Predictions of a model fitted to DFT.

Crystal & Space group & Functional & r²SCAN energy gap with spin-orbit interaction [eV] \\
\hline
Fr4K2Pt3Se3S3 & Cc & ML-r2SCAN+SOC & 1.3 \\
NaCa2ReN4 & Pmn21 & ML-r2SCAN+SOC & 3.2 \\
NaCa2YTe4 & Pmn21 & ML-r2SCAN+SOC & 1.6 \\
C10H9BrClNO2 & P21 & ML-r2SCAN+SOC & 3.6 \\
Rb3Mn2Zn6Ag3Te11 & P63/mmc & ML-r2SCAN+SOC & 1.0 \\
C2H6NaS3PSe & P21/c & ML-r2SCAN+SOC & 3.0 \\
C23H14Br2O & P-1 & ML-r2SCAN+SOC & 2.2 \\
RaSr2CaSi2O8 & P-3m1 & ML-r2SCAN+SOC & 5.4 \\
C16H26F4Ga2O8Pt & P-1 & ML-r2SCAN+SOC & 3.0 \\
K4Al2GaCoO8 & I-4 & ML-r2SCAN+SOC & 1.2 \\
Fr3I2Cl & C2/c & ML-r2SCAN+SOC & 3.9 \\
MgMoO4 & F-43m & ML-r2SCAN+SOC & 4.9 \\
Rb6ZnBr8 & Fm-3m & ML-r2SCAN+SOC & 3.8 \\
CuZnAsO4 & Cmcm & ML-r2SCAN+SOC & 0.3 \\
RbFr(NS3)2 & C2/c & ML-r2SCAN+SOC & 2.1 \\
Tl2CaNb2O7 & C2/m & ML-r2SCAN+SOC & 1.9 \\
Cs2NaGaP2 & Ibam & ML-r2SCAN+SOC & 1.7 \\
K2B12H12 & Fm-3 & ML-r2SCAN+SOC & 6.2 \\
ordered HfSe0.5S1.5 & P-3m1 & ML-r2SCAN+SOC & 1.0 \\
Sr2BiVO6 & Pn-3 & ML-r2SCAN+SOC & 2.0 \\
BiCuPdS3 & P212121 & ML-r2SCAN+SOC & 0.5 \\
TlBeI3 & C2/m & ML-r2SCAN+SOC & 3.0 \\
KCaV3O9 & P-6c2 & ML-r2SCAN+SOC & 3.4 \\
Cd2Ge2SbP3 & C2 & ML-r2SCAN+SOC & 0.6 \\